These calculated values have been blurred a little, so none is exact

approximate r2SCAN gives interstitial B diffusion in silica (SiO2) [P3221] (α-quartz, q=+3) an energy barrier for migration along [0 0 1] of 0.65 eV. approximate r2SCAN gives interstitial Zr diffusion in IGZO (InGaZnO4) [P2/m] (ordered crystalline, q=+4) (remark: In r2SCAN a form with the displaced host atom further from the guest, or the host further rearranged, lies up to 0.9 eV below the lowest compact form) an energy barrier for migration along [0 1 0] of 1.56 eV. approximate HSE06 gives diffusion of Sn-site Sr via Sn vacancies in tin dioxide (SnO2) [P42/mnm] (rutile, q=-6) (remark: The guest and the vacancy have formal charges of one sign, so they may repel, and be kept together only by the definition) a migration energy (E_m) for three-dimensional transport of 2.93 eV. approximate HSE06 gives interstitial Zr diffusion in LAO (LaAlO3) [R-3c] (rhombohedral, q=+2, unpaired electrons: 2) (remark: In HSE06 the form with 0 unpaired electrons is 0.20 eV lower, and its own barrier is 2.22 eV) a migration energy (E_m) for three-dimensional transport of 1.82 eV. approximate r2SCAN predicts that diffusion of Ni-site vanadium via Ni vacancies in nickel monosilicide (NiSi) [Pnma] (orthorhombic) (remark: The search reached its limit of time before it had tried every likely hop, so a lower path is likelier than usual) has an energy barrier for migration along [0 1 0] of 2.28 eV. approximate r2SCAN gives diffusion of As-site Te via As vacancies in boron arsenide (BAs) [F-43m] (zinc-blende, q=-2) (remark: In r2SCAN the search met a form with two or more host atoms on other elements' sites, 8.0 eV under the path's top; The r2SCAN search in 64 sites also met a path whose top is at only about 7.8 eV; The program warned of excitonic_instability at the lowest form or on the highest hop, so an electronic state may not be the lowest) a migration energy (E_m) for three-dimensional transport of 8.98 eV. approximate HSE06 predicts that Ta migration by the interstitial mechanism in ZnO [P63mc] (wurtzite, charge +5) (remark: In r2SCAN a form with the displaced host atom further from the guest, or the host further rearranged, lies up to 0.8 eV below the lowest compact form) has an E_mig within the (0 0 1) plane of 1.44 eV. approximate r2SCAN gives diffusion of Nb-site In via Nb vacancies in niobium (Nb) [Im-3m] (bcc) a migration energy (E_m) for three-dimensional transport of 0.76 eV. approximate r2SCAN predicts that interstitial N diffusion in aluminum oxide (Al2O3) [C2/m] (θ-phase, q=-3) has an energy barrier for migration along [0 1 0] of 1.63 eV. approximate r2SCAN predicts that interstitial Cl diffusion in silicon carbide (SiC) [F-43m] (3C, q=+1) has a migration energy (E_m) for three-dimensional transport of 1.94 eV. approximate r2SCAN predicts that B migration by the interstitial mechanism in Cu2O [Pn-3m] (cuprite, charge -1) (remark: The program warned of excitonic_instability at the lowest form or on the highest hop, so an electronic state may not be the lowest; The lowest form's or the saddle's largest moves, in the smaller cell and then in HSE06, add up to over 0.8 Å, so HSE06's value is less sure) has a migration energy (E_m) for three-dimensional transport of 1.66 eV. approximate r2SCAN gives interstitial He diffusion in zirconium nitride (ZrN) [Fm-3m] (rock-salt) a migration energy (E_m) for three-dimensional transport of 1.58 eV. approximate r2SCAN predicts that interstitial Na diffusion in zinc selenide (ZnSe) [F-43m] (zinc-blende, q=+1) has a migration energy (E_m) for three-dimensional transport of 0.8 eV. approximate HSE06 predicts that diffusion of Al-site Mg via Al vacancies in aluminum arsenide (AlAs) [F-43m] (zinc-blende, q=-4) (remark: The guest and the vacancy have formal charges of one sign, so they may repel, and be kept together only by the definition; In r2SCAN a form with the empty site further from the guest, or the host further rearranged, lies up to 0.3 eV below the lowest compact form; The r2SCAN search in 216 sites also met a path whose top is at only about 1.5 eV) has a migration energy (E_m) for three-dimensional transport of 0.86 eV. approximate r2SCAN predicts that interstitial Mg diffusion in carbon (C) [Fd-3m] (diamond-cubic, q=+2) has a migration energy (E_m) for three-dimensional transport of 2.26 eV. approximate r2SCAN predicts that interstitial N diffusion in platinum (Pt) [Fm-3m] (fcc) has a migration energy (E_m) for three-dimensional transport of 1.88 eV. approximate HSE06 gives diffusion of Sc-site Al via Sc vacancies in scandia (Sc2O3) [Ia-3] (bixbyite, q=-3) a migration energy (E_m) for three-dimensional transport of 2.03 eV. approximate r2SCAN gives Au migration by the interstitial mechanism in InGaAs2 [P-4m2] (ordered zinc-blende, charge +1) an E_mig within the (0 0 1) plane of 0.4 eV. approximate HSE06 predicts that interstitial Si diffusion in YAG (Y3Al5O12) [Ia-3d] (garnet, q=+2) (remark: 1 of the search's elastic bands or relaxations gave no result, which could hide a lower path; In r2SCAN a form with the displaced host atom further from the guest, or the host further rearranged, lies up to 0.4 eV below the lowest compact form) has a migration energy (E_m) for three-dimensional transport of 1.23 eV. approximate r2SCAN predicts that interstitial Co diffusion in zirconium silicate (ZrSiO4) [I41/amd] (zircon-type, q=+1, unpaired electrons: 2) (remark: By the program's test, r2SCAN's top is a crossing of two electronic states, and not a smooth saddle) has an energy barrier for migration along [0 0 1] of 0.57 eV.